Wherever a method is named below, the value is a machine-learned estimate of what it would give, not a calculation or measurement. Some random noise has been added.

Within the ML-predicted r2SCAN approximation, the segregation energy (negative when the best interface site is more stable than a site inside the semiconductor) for GdSi on Ge(110) with Te occupying one Ge site at the interface (remark: an idealized interface) takes the value about -4.0 eV.
When one Cr atom in an interstitial position at the Si(001) face beneath a layer of amorphous Al2Hf2O7 (remark: an idealized interface; a learned potential made the glass) is treated with ML-predicted r2SCAN, the bulk-to-interface segregation energy is 0.3 eV.
ML-predicted r2SCAN predicts the segregation energy (best interface site versus semiconductor bulk, negative values favour pile-up) for an extra Fe atom between lattice sites at the interface that Ge(001) forms with amorphous La2O3 (remark: an idealized interface; a learned potential made the glass) to be about -1.7 eV.
The short answer is that the ML-predicted r2SCAN minimum segregation energy (interface minus semiconductor interior, at the most favourable site) for the Zn-on-Si substitution at the junction of Nb3Ga2 and Si(110) (remark: an idealized interface) is -1.8 eV.
Within the ML-predicted r2SCAN approximation, the energy of segregation (dopant at the optimal interface site minus dopant in the semiconductor) for the Al interstitial at the Cu/Si(111) interface (remark: an idealized interface) takes the value -0.8 eV.
